* Sc22Ge26Sb14S38 glass: ML-r2SCAN+rVV10 (remark: a learned potential made the glass) density 4.03 g/cm³